Surrogate-model predictions

| Crystal | Method | Mass density (ρ) [g/cm^3] |
|---|---|---|
| a-Si15Sb5Te39S41 | an ML model of a learned potential | 3.75 |
| a-Ga7Ge37Te10Se46 | an ML model of a learned potential | 4.76 |
| amorphous La51Sb49 oxynitride with 12% N | an ML model of a learned potential | 5.50 |
| amorphous 37Al2O3·54.8SiO2·8.2TiO2 | an ML model of a learned potential | 2.58 |
| a-Si0.73Ta0.14Sr0.13O1.073N0.578 | an ML model of a learned potential | 3.73 |
| amorphous 65.1MgO·18.3Al2O3·16.6SiO2 | an ML model of a learned potential | 2.83 |
| amorphous 73SiO2·27TiO2 | an ML model of a learned potential | 2.48 |
| a-Ga33Si22Te26Se19 | an ML model of a learned potential | 4.51 |
| amorphous Ge47As8S45 | an ML model of a learned potential | 3.69 |
| a-Si15Sb3Te82 | an ML model of a learned potential | 5.15 |
| amorphous Sc64Al25Si6Sr5 oxide | an ML model of a learned potential | 3.62 |
| a-Si13Sb26Te61 | an ML model of a learned potential | 5.29 |
| a-Ge44As8S48 | an ML model of a learned potential | 3.57 |
| amorphous 39Al2O3·58.2SiO2·2.8La2O3 | an ML model of a learned potential | 2.74 |
| amorphous Sr60As40 oxynitride with 36% N | an ML model of a learned potential | 4.34 |
| amorphous Ge19Ga7Te53Se21 | an ML model of a learned potential | 5.05 |